Properties predicted by machine learning for known or invented materials (not first-principles results).

We ran ML-r²SCAN+rVV10 with HSE06 band edges on Sn(100) deposited on Si-terminated La2SiO5(010) and found that its electron barrier is 2.24 eV.

We ran ML-r²SCAN+rVV10 with HSE06 band edges on Ni(111) deposited on MgWO4(−111) and found that its electron barrier is 0.97 eV.